Note: every value here is a machine-learned estimate of the named method's result; none was calculated or measured. Some random noise has been added.

The binding energy E_b (energy released on pairing) for neutral defects for the Na_Ge–Fe_Si pair in zinc-blende Si₀.₅Ge₀.₅ (chemically ordered alloy), according to estimated HSE06, is 1.4 eV.
Note that the estimated HSE06 binding energy Eb (neutral pair from neutral constituents, isolated defects minus complex) for an aluminum interstitial defect neighboring a sulfur interstitial defect in elemental silicon-I is about 1.1 eV.
Based on estimated HSE06, the pair binding energy for neutral defects (> 0 is attractive) for the Ru–Cd complex (Ru_Ge–Cd_Ge) in Ge (germanium) is estimated at 0.44 eV.
Estimated binding energy for neutral pair from neutral constituents (> 0 is attractive) for a pair made of a substitutional Sb atom and a C interstitial (Sb(Si)–C(i)) in diamond cubic elemental silicon (estimated HSE06): about 1.0 eV.
The table lists the estimated HSE06 E_bind (positive means attraction) for neutral defects for interstitial Pt adjacent to interstitial Pt in Si as 0.7 eV.
As for Se on Ge's site next to interstitial Na in diamond-cubic Ge (Fd-3m), the binding energy (neutral defects, energy released on pairing) with estimated HSE06 comes out at 0.7 eV.
This section concerns a Cu–Hf defect pair (Cu(i)–Hf(Si)) in zinc-blende Si0.5Ge0.5 (alloy with ordered site occupancy), whose complex binding energy for neutral pair from neutral constituents (positive if bound) in estimated HSE06 is 2.01 eV.
In the case of the palladium-antimony pair (Pd_Ge–Sb_Ge) in zinc-blende Si0.5Ge0.5 (atomically ordered alloy), the pairing energy (positive if bound) for neutral defects from estimated HSE06 is 1.6 eV.
The estimated HSE06 functional places the pairing energy (neutral defects, energy cost of separating the pair) for a Pd dopant on a Si site next to a Fe dopant on a Si site in zinc-blende SiGe (ordered alloy phase) at 0.9 eV.
Modelling the complex formed when interstitial tungsten joins the Ge3V cluster in diamond cubic elemental silicon (Fd-3m, no. 227) (remark: all defects neutral) with estimated HSE06, one finds that the binding energy of the added interstitial is 3.0 eV.
For the interstitial trapping energy for zinc at an interstitial site bound to a vacant site bordered by four Be in substitutional positions in α-Ge (remark: all defects neutral), the estimated HSE06 value is 2.7 eV.
The total binding energy (neutral cluster relative to all its separate neutral parts, positive if bound) for a dopant-vacancy complex of composition SeSbV in diamond-cubic Ge (Fd-3m), according to estimated HSE06, is 4.0 eV.
With estimated HSE06, the E_bind (neutral pair from neutral constituents, positive if bound) for a defect pair of a substitutional C impurity at the Ge site and a substitutional Be impurity at the Ge site in zinc-blende SiGe (F-43m, atomically ordered alloy) is -0.08 eV.
The vacancy-dopant cluster binding energy (amount by which the neutral cluster lies below all its isolated neutral parts) that estimated HSE06 assigns to the Ga3BiV cluster in diamond cubic Si (Fd-3m) is 6.18 eV.
This section concerns the Mg_Si–Cd_Si center in elemental silicon (Si), whose pairing energy (neutral pair from neutral constituents, positive means attraction) in estimated HSE06 is about 1.5 eV.
The estimated HSE06 functional places the association energy (neutral pair from neutral constituents, energy cost of separating the pair) for a tantalum–hydrogen defect pair (Ta_Ge–H_Ge) in zinc-blende SiGe (atomically ordered alloy) at 2.5 eV.
Turning to the Pd_Si–Sr_Si center in diamond cubic Si (Fd-3m), the estimated HSE06 binding energy Eb for neutral pair from neutral constituents (positive = bound) amounts to about 2.3 eV.
We report the estimated HSE06 pairing energy (isolated defects minus complex) for neutral pair from neutral constituents for a defect pair of a Ta substitutional and the Hf interstitial in elemental silicon-I as 1.5 eV.
